Surrogate-model predictions

Compound & Symmetry & System & Theory & Remark & Result \\
\hline
BN & - & Cl on N moving with a neighbouring V_N, q = +3, zinc-blende & ML-HSE06 & - & energy barrier for diffusion (excluding formation) 6.03 eV \\
wurtzite AlN & - & Se on N's site next to Zn on Al's site & ML-HSE06 & - & binding energy (Fermi level at the valence band's top) 1.75 eV \\
diamond (C) & - & Pd_C-N_i complex & ML-estimated HSE06 & shallow levels aren't counted & transition level above valence band (-1/-2) 4.87 eV \\
4H-SiC & P63mc & nearest-neighbour pair of the Si_C substitutional defect and Mg on the Si sublattice & ML-HSE06 & - & charge-conserving binding energy for Mg_Si(+1) + Si_C(+1) + h⁺ → Mg_Si–Si_C(+3) 2.82 eV \\
monoclinic HfO2 & - & nearest-neighbor pair of interstitial potassium and a lithium atom occupying a hafnium site & ML-HSE06 & - & pair binding energy for a Fermi level at the host's own trapped hole's level 0.55 eV \\
zinc-blende GaP & - & complex of beryllium replacing a gallium atom and a N_i interstitial & ML-predicted HSE06 & - & complex binding energy for total charge -2 -0.12 eV \\
monoclinic Ga2O3 & - & Zn on Ga's site next to interstitial O & ML-estimated HSE06 & - & binding energy (positive if they attract) (between neutral defects) 1.29 eV \\
monoclinic ZrO2 & P21/c & complex of As replacing a Zr atom and Ga in place of one Zr atom & surrogate HSE06 & shallow levels aren't counted & thermodynamic +2/+1 level above the valence band 0.44 eV \\
beta-Si3N4 & P63/m & Sn at a site normally held by Si immediately neighbouring the Si-on-N substitution & ML-predicted HSE06 & - & stabilization energy of the pair in Si_N(-1) + Sn_Si(0) → Si_N–Sn_Si(-1) 1.93 eV \\
tetragonal germanium dioxide & - & pair made of a missing germanium atom and a vanadium interstitial & estimated HSE06 & - & E_bind ((V_{Ge}-vanadium_{i})²⁺ formed from V_{Ge}⁻ + vanadium_{i}³⁺, > 0 is attractive) 4.66 eV \\
CaF2 & Fm-3m & Si on Ca's site next to Y on Ca's site & surrogate HSE06 & - & association energy for Si_Ca(+2) + Y_Ca(+1) → Si_Ca–Y_Ca(+3) -0.28 eV \\
theta-Al2O3 & C2/m & Sb on Al's site next to interstitial Fe & surrogate HSE06 & shallow levels aren't counted & thermodynamic +4/+3 level above the valence band 1.18 eV \\